Machine-learning estimates, not calculations

| formula | space group | case | theory | migration barrier [eV] |
|---|---|---|---|---|
| 4H-SiC | P6$_3$mc | migration of the $\mathrm{Mn_{Si}}$–$\mathrm{Va_{Si}}$ pair, net charge 0 | ML-r2SCAN meta-GGA | 4.58 |
| rhombohedral LaAlO$_3$ | R$\bar{3}$c | Mo hopping between interstitial positions, triply positive | ML-HSE06 hybrid DFT | 2.07 |
| wurtzite ZnO | P6$_3$mc | vanadium hopping between interstitial positions, singly positive | estimated HSE06 hybrid DFT | 1.21 |
| β-Ga$_2$O$_3$ | C2/m | vanadium hopping between interstitial positions, net charge +5 | estimated r2SCAN meta-GGA | 1.14 |
| tetragonal ZrO$_2$ | P4$_2$/nmc | Se hopping between interstitial positions, net charge +4 | estimated r2SCAN meta-GGA | 2.14 |
| rock-salt MgO | Fm$\bar{3}$m | N hopping between interstitial positions, triply positive | estimated HSE06 hybrid DFT | 1.37 |
| GaAs | F-43m | P migration by the interstitial mechanism, zinc-blende, charge 0 | surrogate r2SCAN meta-GGA | 0.7 |